# Learned estimates of DFT results for materials that may not exist (not simulated directly)

HfTi₃Y₂C₂ (P3m1) was studied in ML-DFT (r2SCAN), where its resistivity–mean free path product along the worst axis equals 42 ×10⁻¹⁶ Ω m².
La₂Zn₃InGa₄ (P-4m2) was studied in ML-DFT (r2SCAN), where its resistivity–mean free path product along the worst axis equals 44 ×10⁻¹⁶ Ω m².
Ba₂PdGa₃Sn₄ (P-4m2) was studied in ML-DFT (r2SCAN), where its resistivity–mean free path product along the worst axis equals 82 ×10⁻¹⁶ Ω m².
Sc2Si4Zn3 (C2/m) was studied in ML-DFT (r2SCAN), where its resistivity–mean free path product along the worst axis equals 37 ×10⁻¹⁶ Ω m².
Within ML-DFT (r2SCAN), LaHf3Mg4 (P-3) is found to have a resistivity–mean free path product along the worst axis of 40 ×10⁻¹⁶ Ω m².
Within ML-DFT (r2SCAN), Ta₂V₇GaC₄N (R-3m) is found to have a resistivity–mean free path product along the worst axis of 26 ×10⁻¹⁶ Ω m².
Ta₄W₃Al (Pmmm) was studied in ML-DFT (r2SCAN), where its resistivity–mean free path product along the worst axis equals 19 ×10⁻¹⁶ Ω m².
La8Ge5K (I-4) was studied in ML-DFT (r2SCAN), where its resistivity–mean free path product along the worst axis equals 66 ×10⁻¹⁶ Ω m².
V₆ClPt (Amm2) was studied in ML-DFT (r2SCAN), where its resistivity–mean free path product along the worst axis equals 25 ×10⁻¹⁶ Ω m².
SrIn₂Ga (Amm2) was studied in ML-DFT (r2SCAN), where its resistivity–mean free path product along the worst axis equals 26 ×10⁻¹⁶ Ω m².
Within ML-DFT (r2SCAN), CaLaHg2Mn4 (P4/mmm) is found to have a resistivity–mean free path product along the worst axis of 40 ×10⁻¹⁶ Ω m².
Pd₂CuAu₃ (P-1) was studied in ML-DFT (r2SCAN), where its resistivity–mean free path product along the worst axis equals 14 ×10⁻¹⁶ Ω m².
Mg₈RhCu₂ (Immm) was studied in ML-DFT (r2SCAN), where its resistivity–mean free path product along the worst axis equals 19 ×10⁻¹⁶ Ω m².
BaY₂Zn₂ (Cmcm) was studied in ML-DFT (r2SCAN), where its resistivity–mean free path product along the worst axis equals 58 ×10⁻¹⁶ Ω m².
K₂Sr₃Y₃Sn₁₈ (C2/m) was studied in ML-DFT (r2SCAN), where its resistivity–mean free path product along the worst axis equals 69 ×10⁻¹⁶ Ω m².
Within ML-DFT (r2SCAN), ThFeCoSi₂ (I-4m2) is found to have a resistivity–mean free path product along the worst axis of 22 ×10⁻¹⁶ Ω m².
Cu₃Ni₄Al₂ (C2/m) was studied in ML-DFT (r2SCAN), where its resistivity–mean free path product along the worst axis equals 13 ×10⁻¹⁶ Ω m².
Fe₂PdCuN (P4/mmm) was studied in ML-DFT (r2SCAN), where its resistivity–mean free path product along the worst axis equals 19 ×10⁻¹⁶ Ω m².
Within ML-DFT (r2SCAN), HfZr₆Nb₃Pb₂C₇ (R3) is found to have a resistivity–mean free path product along the worst axis of 53 ×10⁻¹⁶ Ω m².
Zr6WIr5 (Immm) was studied in ML-DFT (r2SCAN), where its resistivity–mean free path product along the worst axis equals 16 ×10⁻¹⁶ Ω m².
SrMoTiP₂ (I-4m2) was studied in ML-DFT (r2SCAN), where its resistivity–mean free path product along the worst axis equals 55 ×10⁻¹⁶ Ω m².
Within ML-DFT (r2SCAN), TiIrCuAu (I-4m2) is found to have a resistivity–mean free path product along the worst axis of 18 ×10⁻¹⁶ Ω m².
Within ML-DFT (r2SCAN), Th₂Ga₇ (Pbam) is found to have a resistivity–mean free path product along the worst axis of 36 ×10⁻¹⁶ Ω m².
Within ML-DFT (r2SCAN), MnRuIr2 (I4/mmm) is found to have a resistivity–mean free path product along the worst axis of 14 ×10⁻¹⁶ Ω m².